Estimated by a model fitted to DFT

[ML-HSE06] β-Ga2O3, La-on-Ga substitution paired with Na at a site normally held by Ga at nearest-neighbour distance (remark: shallow levels aren't counted): +1/0 thermodynamic level (from VBM) = 0.71 eV